Values estimated by a neural network for materials that may not exist (not first-principles results):

With ML-DFT (r2SCAN), we obtain for the rubidium thallium mercury fluoride RbTlHgF₆ (P312) an effective mass of holes of 14.1 m0.